Estimates, from a fitted model

# ML-estimated electron affinity [eV]; ML-estimated modulus of compression [GPa]; ML-estimated low-frequency dielectric constant; ML-estimated atomic volume [Å³]
SO = 3.6, 9.1, 4.35, 19.5
Ge₂HN₃ (Cmc2₁, no. 36) = 3.5, 104, 8.2, 11.3
barium molybdenum sulfide (BaMoS₃) = 3.4, 54, 17.8, 23
thallium chromium osmium sulfide (Tl₂Cr₁₀Os₃S₂₂) = 4.7, 82, 15.6, 17.8
Ru0.9Rh0.1S1.9 = 4.6, 186, 17.5, 14.7
Ag₂CdGePbS₅ = 4.0, 43.6, 15.8, 23
cadmium zinc sulfide (Cd₀.₀₁Zn₀.₉₉S) = 3.7, 76, 8.3, 19.9
GeO (germanous oxide) = 3.7, 39.6, 14.2, 15.0
P₁.₉As₀.₁O₃ = 2.3, 15.0, 5.5, 15.5